Estimated by a model fitted to DFT

{"formula": "K(110) on B-ended HfB2(0001) (aluminium diboride structure)", "xc": "surrogate r2SCAN+rVV10", "remark": "this method has passed no lab check, and failed one on pairs that react", "work of separation [J/m²]": 1.91}
{"formula": "Tl(0001) coating on zircon-type HfSiO4(100)", "xc": "surrogate r2SCAN+rVV10", "remark": "this method failed a lab check: a work of adhesion's change between two substrates", "work of separation [J/m²]": 0.49}
{"formula": "R-3m Bi2GeTe4(0001) on R-3m RbLaSe2(0001)", "xc": "surrogate r2SCAN+rVV10", "work of separation [J/m²]": 0.24}
{"formula": "Pbam Ca2SnO4(010) on F-43m BAs(111)B", "xc": "surrogate r2SCAN+rVV10", "work of separation [J/m²]": 2.76}
{"formula": "P-6m2 MoP(0001) on Fd-3m YPt2(111)", "xc": "surrogate r2SCAN+rVV10", "work of separation [J/m²]": 4.32}
{"formula": "P6/mmm TaB2(10-12) covered by I4/mmm Pt2Si(101)", "xc": "surrogate r2SCAN+rVV10", "work of separation [J/m²]": 3.16}
{"formula": "Fm-3m PaAs(100) covered by P63/mmc AlTi4N3(0001)", "xc": "surrogate r2SCAN+rVV10", "work of separation [J/m²]": 3.21}
{"formula": "P42/mnm MgF2(110) covered by Pnma Ni3B(001)", "xc": "surrogate r2SCAN+rVV10", "remark": "this method failed a lab check: work of separation", "work of separation [J/m²]": 0.77}
{"formula": "V(110) coating on rock salt-type NbC(001)", "xc": "surrogate r2SCAN+rVV10", "remark": "this method has passed no lab check, and failed one on pairs that react", "work of separation [J/m²]": 4.36}
{"formula": "P4/mmm BaNb4O6(001) on Fm-3m ScSe(100)", "xc": "surrogate r2SCAN+rVV10", "work of separation [J/m²]": 1.59}
{"formula": "P6/mmm YB2(10-10) covered by P63/mmc Cd(0001)", "xc": "surrogate r2SCAN+rVV10", "work of separation [J/m²]": 1.94}
{"formula": "Fm-3m Au(111) covered by P63/mcm Y5Si3(0001)", "xc": "surrogate r2SCAN+rVV10", "work of separation [J/m²]": 3.18}
{"formula": "Pnma BaH2(100) covered by P63/mmc VP(10-10)", "xc": "surrogate r2SCAN+rVV10", "remark": "this method failed a lab check: work of separation", "work of separation [J/m²]": 1.3}
{"formula": "Cmcm Sr2Ta2O7(010) on Pm-3m Rb3AuO(110)", "xc": "surrogate r2SCAN+rVV10", "work of separation [J/m²]": 0.53}
{"formula": "R3m GeTe(11-20) covered by C2/c Cu6Sn5(001)", "xc": "surrogate r2SCAN+rVV10", "remark": "this method failed a lab check: work of separation", "work of separation [J/m²]": 1.08}
{"formula": "Pnma Co2Si(101) covered by P4/mmm FePt(100)", "xc": "surrogate r2SCAN+rVV10", "work of separation [J/m²]": 4.77}
{"formula": "Pm-3m CsCl(100) covered by P63/mmc Hf(0001)", "xc": "surrogate r2SCAN+rVV10", "remark": "this method failed a lab check: work of separation", "work of separation [J/m²]": 0.86}
{"formula": "P-3m1 SrMg2Sb2(10-11) on P63/m Si3N4(10-10)", "xc": "surrogate r2SCAN+rVV10", "work of separation [J/m²]": 1.67}
{"formula": "P-3m1 Ho2O2Se(01-11) covered by I4/mcm CuAl2(101)", "xc": "surrogate r2SCAN+rVV10", "remark": "this method failed a lab check: work of separation", "work of separation [J/m²]": 1.23}
{"formula": "I-42d CuAlS2(110) covered by Pm-3m VIr3(100)", "xc": "surrogate r2SCAN+rVV10", "remark": "this method failed a lab check: work of separation", "work of separation [J/m²]": 2.53}
{"formula": "P63/mmc ZrNi3(0001) covered by Pm-3m HoTl(100)", "xc": "surrogate r2SCAN+rVV10", "work of separation [J/m²]": 3.33}
{"formula": "P6/mmm HfB2(0001) covered by Fm-3m HfC(100)", "xc": "surrogate r2SCAN+rVV10", "work of separation [J/m²]": 3.98}
{"formula": "I4/m Hf5Te4(110) on P4/nmm PrOI(001)", "xc": "surrogate r2SCAN+rVV10", "remark": "this method failed a lab check: work of separation", "work of separation [J/m²]": 0.26}
{"formula": "Fm-3m TbAs(100) covered by P6/mmm HfB2(11-20)", "xc": "surrogate r2SCAN+rVV10", "work of separation [J/m²]": 2.04}